Output of a DFT surrogate for materials that may not exist (not first-principles results)

With ML-r²SCAN, we obtain for a single magnesium impurity atom in hexagonal Ta (tantalum) (space group P6<sub>3</sub>/mmc, No. 194) a heat of solution ΔH<sub>sol</sub> from the pure element of 1.0 eV. Calculations on monoclinic WTiCoO<sub>6</sub> (space group Pm, No. 6) with ML-r²SCAN yield a modulus of rigidity (G) of 72 GPa. With ML-r²SCAN, we obtain for the (101) surface of PdAu2O4 (space group P4/ncc) a meta-GGA (r2SCAN) adsorption energy for *H of -1.6 eV. Calculations on monoclinic GaCr<sub>2</sub>V<sub>2</sub>NbTi<sub>3</sub>O<sub>18</sub>(100) surface (space group Cm, No. 8) (from the bulk band edges) with ML-r2SCAN+U yield an ionization energy of 6.8 eV.